Surrogate-model predictions

## polar orthorhombic HfO2 [Pca21], 1NN complex of one P atom in place of a host O atom with a single Sc atom replacing Hf
ML-predicted HSE06 results
remark: shallow levels aren't counted
ε(+6/+4) above the valence band maximum: 1.55 eV